# Predictions of a model fitted to DFT for real and hypothetical materials

Ba5NaReWN8 [P-1], (01-1) surface, from the bulk band edges
functional: ML-DFT-r2SCAN
E<sub>vac</sub> − E<sub>VBM</sub>: 2.3 eV

gallium tantalate [P2/c]
functional: ML-r2SCANh
total (electronic + ionic) dielectric constant: 20

Ba8Ra4Sr3Pt9O36 [C2/m]
functional: ML-DFT-HSE06
estimated electronic band gap: 0.1 eV

a-Hf–N (91 at.% Hf and 9 at.% N, ρ = 2.156 g/cm³)
functional: ML-r2SCAN+rVV10
remark: a learned potential made the glass
modulus of elasticity: 100 GPa

Al(111) on a BaAu<sub>2</sub>O<sub>4</sub>(110) substrate
functional: ML-r2SCAN+rVV10 with HSE06 band edges
remark: this method failed a lab check
n-type Schottky barrier height: 1.0 eV

F<sub>6</sub>FeIrSn [P-31c]
functional: ML-DFT-HSE06
estimated electronic band gap: 3.0 eV

Be<sub>3</sub>Ir/a-HfO<sub>2</sub> interface
functional: ML-DFT-r2SCAN
remark: a learned potential made the glass; this method failed a lab check
effective work function: 3.6 eV

Nb2PtSe6 [P-3m1], (20-21) surface
functional: ML-RPBE
nitrogen adsorption energy calculated with the RPBE functional: 1.2 eV

Ni<sub>2</sub>Si/BeTe(110) Schottky contact
functional: ML-DFT-r2SCAN
interfacial energy: 1.7 J m⁻²

Mg2W3O8 [Cm]
functional: ML-DFT-r2SCAN
isotope-pure κ<sub>ph</sub> at T = 300 K, averaged over directions (BTE, r2SCAN): 16 W/m·K

amorphous Si63Lu19Mg12Ti6 oxynitride with 25% N
functional: ML-r2SCAN with HSE06's shift
remark: a learned potential made the glass; this method failed a lab check
estimated Tauc band gap: 4.0 eV

Cd<sub>0.9375</sub>Mg<sub>0.0625</sub>S/In<sub>0.1875</sub>Ga<sub>0.8125</sub>As<sub>0.625</sub>P<sub>0.375</sub> heterojunction (substrate: Zn<sub>0.5</sub>Mg<sub>0.5</sub>Se(001))
functional: ML-HSE06 + SOC
remark: this method failed a lab check
conduction band step from Cd<sub>0.9375</sub>Mg<sub>0.0625</sub>S to In<sub>0.1875</sub>Ga<sub>0.8125</sub>As<sub>0.625</sub>P<sub>0.375</sub>: 0.4 eV